Formula	Functional	Remark	Unrelaxed work of separation [J/m²]
Au₃La on top of a-ZrO₂	ML-r2SCAN	a learned potential made the glass	2.2
largely disordered AlPt on top of a-Al₂O₃, with 7 O/nm² at the interface	ML-r2SCAN	a learned potential made the glass	3.3